{"compound": "trigonal SrZn₂As₂(10-11) on rhombohedral RbLaO₂(10-14)", "method": "ML-r²SCAN+rVV10 with HSE06 band edges", "valence band offset (film relative to the substrate) [eV]": 2.76}
{"compound": "Fm-3m Rb2S(110) on Fm-3m MgO(100)", "method": "ML-r²SCAN+rVV10 with HSE06 band edges", "valence band offset (film relative to the substrate) [eV]": 1.40}
{"compound": "InSe(0001) (P6₃/mmc) on rhombohedral TlErS₂(0001)", "method": "ML-r²SCAN+rVV10 with HSE06 band edges", "remark": "4f levels left out", "valence band offset (film relative to the substrate) [eV]": -1.41}
{"compound": "Pnma LaLuO3(100) on Pnma K2SO4(001)", "method": "ML-r²SCAN+rVV10 with HSE06 band edges", "valence band offset (film relative to the substrate) [eV]": 1.98}
{"compound": "monoclinic InTaO₄(010) on cubic SiGe(110)", "method": "ML-r²SCAN+rVV10 with HSE06 band edges", "valence band offset (film relative to the substrate) [eV]": -3.83}
{"compound": "orthorhombic PdP₂O₆(210) on SiO₂(001) (P4₁2₁2)", "method": "ML-r²SCAN+rVV10 with HSE06 band edges", "valence band offset (film relative to the substrate) [eV]": 1.70}
{"compound": "hexagonal Al₅C₃N(0001) on tetragonal BaO₂(001), fit 2", "method": "ML-r²SCAN+rVV10 with HSE06 band edges", "valence band offset (film relative to the substrate) [eV]": 1.53}
{"compound": "tetragonal SmSF(001) on tetragonal HgCdTe₂(001) [zincblende (100)]", "method": "ML-r²SCAN+rVV10 with HSE06 band edges", "remark": "4f levels left out", "valence band offset (film relative to the substrate) [eV]": -1.88}